{"compound": "NiB(111) covered by Au(111), lattice match 4", "method": "ML-r2SCAN+rVV10", "remark": "this method failed a lab check", "interface separation energy [J/m²]": 2.5}